CuZn (110) bonded to baddeleyite-structured ZrO<sub>2</sub> (−111) | ML-r²SCAN+rVV10 with HSE06 band edges | Schottky barrier Φ<sub>n</sub>: 1.5 eV
(In<sub>2</sub>O<sub>3</sub>)<sub>0.226</sub>(SnO<sub>2</sub>)<sub>0.387</sub>(ZnO)<sub>0.323</sub>(Al<sub>2</sub>O<sub>3</sub>)<sub>0.065</sub> glass | ML-DFT (r2SCAN) (remark: a learned potential made the glass) | static k value: 15
AsGe<sub>2</sub>Te<sub>4</sub> (40-1) (C2/m, No. 12) | ML-r²SCAN+rVV10 | vacuum work function: 4.8 eV
Mn<sub>2</sub>Au (001) contact on Cu<sub>3</sub>VSe<sub>4</sub> (100) | ML-r²SCAN+rVV10 with HSE06 band edges (remark: this method failed a lab check) | Schottky barrier Φ<sub>n</sub>: 0.6 eV
1L MoSSe (S side down)/Nb<sub>2</sub>CS<sub>2</sub> | ML-r²SCAN+rVV10 | work per unit area to rigidly separate the interface: 0.3 J m-2
monolayer GeS on Mo(110) | ML-r²SCAN+rVV10 with HSE06 band edges (remark: this method failed a lab check) | Schottky barrier Φ<sub>n</sub>: 1.0 eV
AsH<sub>2</sub>KN<sub>2</sub>O<sub>6</sub> (Cmc2<sub>1</sub>, No. 36), neutral nitrogen vacancy, N-rich | ML-r²SCAN+U | formation energy E<sub>f</sub>: 2.0 eV
ordered CdSe<sub>0.75</sub>S<sub>0.25</sub> (C2/c, No. 15) | ML-DFT (r2SCAN) | effective mass of electrons: 0.12 m₀
Zr (P63/mmc), dilute Ag solute | ML-DFT (r2SCAN) | impurity solution energy relative to its pure element: 0.3 eV
AlTe<sub>2</sub>Zr (P-3m1, No. 164) | ML-DFT (r2SCAN) | modulus of elasticity in shear: 23 GPa
Gd<sub>2</sub>Te<sub>3</sub> (Fddd, No. 70), interstitial gadolinium diffusion, ion charge: 3, path: the easiest | ML-HSE06 on a learned potential's paths | migration energy ΔE<sub>m</sub>: 1.7 eV
amorphous SiO2/HfO2 with an oxide layer of 50% Ra and 50% Ta, at 10.9×10¹⁴ cations/cm² | ML-DFT (r2SCAN) (remark: a learned potential made the glass; this method failed a lab check; the HfO2 is largely crystalline) | threshold voltage shift ΔV<sub>th</sub>: -0.75 V
Si<sub>0.91</sub>Hf<sub>0.09</sub>O<sub>1.15</sub>N<sub>0.567</sub> glass | ML-DFT (r2SCAN) (remark: a learned potential made the glass) | static k value: 6.2
Mo<sub>3</sub>N<sub>6</sub>Ti<sub>2</sub> (10-11) (P6<sub>3</sub>/mcm, No. 193) | ML-DFT (r2SCAN) | vacuum work function: 4.2 eV
monolayer GeSe on Cu(110) | ML-r²SCAN+rVV10 with HSE06 band edges (remark: this method failed a lab check) | Schottky barrier Φ<sub>n</sub>: 0.9 eV
MoO<sub>10</sub>Pt<sub>2</sub>Y<sub>3</sub> (P2<sub>1</sub>, No. 4) | ML-DFT (r2SCAN) | formation energy: -2.5 eV per atom
(Ga<sub>2</sub>O<sub>3</sub>)<sub>0.77</sub>(Al<sub>2</sub>O<sub>3</sub>)<sub>0.23</sub> glass | ML-DFT (r2SCAN) (remark: a learned potential made the glass) | formation energy per atom (ΔE<sub>f</sub>): -2.4 eV per atom
Ga<sub>2</sub>Pt<sub>2</sub>S<sub>5</sub> (P4<sub>2</sub>/m, No. 84) | ML-DFT (r2SCAN) | effective mass (holes): 1.5 m₀
Bi<sub>6</sub>Se<sub>15</sub>Te<sub>7</sub>Tl<sub>3</sub>U (P1, No. 1) | ML-r²SCAN+rVV10 | effective mass of electrons: 2.3 m₀
AsO<sub>32</sub>V<sub>8</sub>Y<sub>7</sub> (110) (I-4, No. 82), from the bulk band edges | ML-DFT (r2SCAN) | ionization potential: 7.0 eV
RhSi (111) contact on CaH<sub>2</sub> (001) | ML-r²SCAN+rVV10 with HSE06 band edges (remark: this method failed a lab check) | Schottky barrier Φ<sub>n</sub>: 1.5 eV
amorphous HfO<sub>2</sub> with a PtV metal gate | ML-DFT (r2SCAN) (remark: a learned potential made the glass; this method failed a lab check) | effective gate work function φ<sub>m</sub>,eff: 4.2 eV
CaSn(PO4)2 (C2/m) | ML-DFT (r2SCAN) | formation energy: -2.6 eV per atom
La2HfNb2SiO12 (Cm) | ML-hybrid DFT (HSE06) | estimated bandgap: 4.7 eV
Ni<sub>3</sub>Si<sub>5</sub>Y<sub>2</sub> (Ibam, No. 72), Ni_Si–Si_Ni double antisite, charge: 0 | ML-DFT (r2SCAN) | formation energy of a close antisite pair: 1.2 eV
GaAlP2 (R3m), (11-20) surface | ML-DFT (r2SCAN) | ionization potential: 5.8 eV
Fr2Sn2Hg5Pt2S12 (Cm) | ML-hybrid DFT (HSE06) | estimated bandgap: 2.1 eV
CaGaS (P2<sub>1</sub>3, No. 198) | ML-DFT (r2SCAN) (remark: without LO-TO splitting) | ω<sub>max</sub>(Γ): 312 1/cm
Ba<sub>2</sub>O<sub>4</sub>Ti (Pnma, No. 62), barium vacancy migration, ion charge: 2, path: the easiest | ML-r²SCAN on a learned potential's paths | migration energy ΔE<sub>m</sub>: 1.4 eV
Fe<sub>3</sub>Sn<sub>2</sub> (10-11) (R-3m, No. 166) | ML-DFT (r2SCAN) | vacuum work function: 4.5 eV
CuZrO3 (Pnma) | ML-r²SCAN0 | static dielectric constant: 19
InAs0.5Sb0.5/GaSb on GaSb(001) | ML-HSE06 with spin–orbit coupling (remark: this method failed a lab check) | barrier height for holes going from the first layer to the second layer: -0.1 eV